These calculated values have been blurred a little, so none is exact

| compound | space group | case | theory | remark | result |
|---|---|---|---|---|---|
| cubic GaP | No. 216 | $\mathrm{Co_{i}}$ diffusion, zinc-blende, q = 0, unpaired electrons: 1 | approximate r2SCAN meta-GGA | The search reached its limit of time before it had tried every likely hop, so a lower path is likelier than usual | 3D migration energy barrier E$_{m}$ 1.1 eV |
| monoclinic HfO$_{2}$ | No. 14 | $\mathrm{S_{i}}$ diffusion, monoclinic, q = +2 | approximate r2SCAN meta-GGA | - | migration barrier in the (1 0 0) plane 2.9 eV |
| tetragonal SnO$_{2}$ | No. 136 | $\mathrm{P_{i}}$ diffusion, rutile, q = +3 | approximate r2SCAN meta-GGA | At the lowest form or the saddle a carrier is only weakly bound, and spreads over much of the supercell | E$_{mig}$ along [0 0 1] 1.73 eV |
| rhombohedral Al$_{2}$O$_{3}$ | No. 167 | $\mathrm{Cl_{i}}$ diffusion, corundum, q = +1 | approximate r2SCAN meta-GGA | - | 3D migration energy barrier E$_{m}$ 1.65 eV |
| BN | F-43m | F migration by the interstitial mechanism, zinc-blende, charge -1 | approximate r2SCAN meta-GGA | r2SCAN's barrier changed by -0.42 eV from the smaller supercell to the larger, so it may not be converged in the cell's size | 3D migration energy barrier E$_{m}$ 1.34 eV |
| cubic Sc$_{2}$O$_{3}$ | No. 206 | $\mathrm{Ni_{i}}$ diffusion, bixbyite, q = +2, unpaired electrons: 2 | approximate r2SCAN meta-GGA | - | 3D migration energy barrier E$_{m}$ 1.69 eV |
| tetragonal TiO$_{2}$ | No. 136 | Sc–vacancy pair moving on the Ti sublattice, rutile, q = -5 | approximate r2SCAN meta-GGA | The guest and the vacancy have formal charges of one sign, so they may repel, and be kept together only by the definition | 3D migration energy barrier E$_{m}$ 1.82 eV |
| cubic Y$_{2}$O$_{3}$ | No. 206 | N–vacancy pair moving on the O sublattice, bixbyite, q = +1 | approximate r2SCAN meta-GGA | - | 3D migration energy barrier E$_{m}$ 1.34 eV |
| cubic SiC | No. 216 | $\mathrm{Ta_{i}}$ diffusion, 3C, q = +4, unpaired electrons: 1 | approximate r2SCAN meta-GGA | - | 3D migration energy barrier E$_{m}$ 2.55 eV |
| trigonal GeO$_{2}$ | No. 152 | $\mathrm{Fe_{i}}$ diffusion, α-quartz, q = +3, unpaired electrons: 5 | approximate HSE06 hybrid DFT | - | E$_{mig}$ along [0 0 1] 0.36 eV |